Neither calculated nor measured, every value below is a machine-learned model's estimate of what the named method would find. Some random noise has been added.

The entry for Rh(001) on polar orthorhombic hafnia-type ZrO2(100) with O at a coverage of 1 ML between them (remark: not checked against measurements) records the surrogate r2SCAN relaxed work of separation (cost per unit area of detaching the film, with the impurity on the more favourable face) as 0.3 J/m2.
The relaxed work of separation (cost per unit area of detaching the film, with the impurity on the more favourable face) obtained with surrogate r2SCAN for NiAl(110) in contact with C40-type VSi2(11-21) across an interface containing N impurities at 1.1e15 cm⁻² (remark: not checked against measurements) is 0.60 J/m2.
Note that the surrogate r2SCAN+rVV10 relaxed work of separation for Pd(001) on rutile-type TiO2(110) with C at an areal density of 11.8 nm^-2 where the two meet (remark: this method failed a lab check: a work of adhesion's change between two substrates) is 1.4 J/m².
For a single C atom replacing Si sitting between the TaCr2 film and the Si(111) surface (remark: an idealized interface), the surrogate r2SCAN segregation energy (final minus initial energy as the dopant leaves the semiconductor interior for the best interface site) is -0.28 eV.
The value we adopt for the surrogate r2SCAN minimum segregation energy (interface minus semiconductor interior, at the most favourable site) of an interface between Zr (hcp) and Ge(001) containing the Al_Ge substitutional defect (remark: an idealized interface) is about -0.8 eV.
When the Li_i defect as a nearest neighbour of one Au atom in an interstitial position in zinc-blende ZnSe (remark: all defects neutral) is treated with surrogate HSE06, the binding energy is 1.0 eV.
What does surrogate r2SCAN+rVV10 give for the work of separation of Co(0001) on Ti-ended tetragonal perovskite-type PbTiO3(100) with a sheet density of 1.2e15 N atoms per cm² between them (remark: this method failed a lab check: a work of adhesion's change between two substrates)? 0.68 J/m2.
With exchange and correlation described by surrogate HSE06, the pair binding strength (energy by which the neutral pair lies below its separate neutral constituents) for GaAs containing Te substituting for As and a single Ru interstitial as nearest neighbours is 0.4 eV.
At the surrogate r2SCAN level, the segregation energy (energy change on moving the dopant from inside the semiconductor to its most stable interface site) for the Ru/Si(110) heterointerface hosting substitutional N (remark: an idealized interface) is -3.7 eV.
